{"compound": "In6CdSnO12", "space_group": "C2/c", "method": "ML-DFT-HSE06", "estimated band gap [eV]": 2.41}
{"compound": "BaCd2O4Zn", "space_group": "I-42m, #121", "method": "ML-DFT-HSE06", "formation energy [eV per atom]": -1.50}
{"compound": "amorphous Hf56Si42Ti2 oxide", "method": "ML-DFT-r2SCAN", "remark": "a learned potential made the glass", "static dielectric constant": 10.6}
{"compound": "AlBaO4Y(111) surface", "space_group": "Pma2, #28", "method": "ML-DFT-r2SCAN", "adsorption energy of Cl by r2SCAN [eV]": -1.28}
{"compound": "Hg3Se2Cl2", "space_group": "I213", "system": "N on Se's site", "method": "ML-DD-RSH-CAM", "remark": "further charges may be stable", "transition level above valence band (0/-1) [eV]": 2.31}
{"compound": "orthorhombic Pd3Te2(010)/tetragonal InGaSb2(001) [zincblende (100)] interface", "method": "ML-r²SCAN+rVV10", "remark": "this method failed a lab check", "work of separation [J/m²]": 1.34}
{"compound": "I6Mg2Sn", "space_group": "P-31m, #162", "method": "ML-r²SCAN+rVV10", "formation energy [eV per atom]": -0.98}
{"compound": "InNa2NiSn", "space_group": "F-43m, #216", "method": "ML-r²SCAN+rVV10", "estimated band gap [eV]": 0.00}
{"compound": "AsCa3IrS11Sn2", "space_group": "Pca2_1, #29", "method": "ML-r²SCAN and r²SCAN+rVV10", "electronic permittivity": 6.95}
{"compound": "GaAs/Al0.5625Ga0.4375P on GaAs(001)", "method": "ML-HSE06+SOC", "remark": "this method failed a lab check", "electron barrier from the first layer into the second [eV]": -0.13}
{"compound": "ScAu/AlGaN2(000-1) Schottky junction", "method": "ML-r²SCAN with HSE06 band edges", "remark": "this method failed a lab check", "electron barrier [eV]": 1.48}
{"compound": "amorphous Ge34H31Si10Ir25 at 2.013 g/cm³", "method": "ML-r²SCAN+rVV10", "remark": "a learned potential made the glass", "Young's modulus [GPa]": 82}
{"compound": "K(110) on Ta2O5(100) (B-type pentoxide structure)", "method": "ML-r²SCAN+rVV10", "remark": "this method failed a lab check", "work of separation [J/m²]": 0.80}
{"compound": "Bi(0001) coating on Ti-terminated Mn5Si3-structured Ti5Si3(10−11)", "method": "ML-r²SCAN+rVV10", "remark": "this method failed a lab check", "work of separation [J/m²]": 1.79}
{"compound": "amorphous tantalum aluminum zirconium oxide (Al/(Ta+Al+Zr) = 0.25, Zr/(Ta+Al+Zr) = 0.03)", "method": "ML-r²SCAN with HSE06's shift", "remark": "a learned potential made the glass; this method failed a lab check", "estimated Tauc gap [eV]": 4.78}
{"compound": "KSbSn", "space_group": "R3, #146", "system": "As_Sb defect", "method": "ML-r²SCAN+rVV10 with HSE06 band edges", "remark": "further charges may be stable", "transition level above valence band (0/-1) [eV]": 0.87}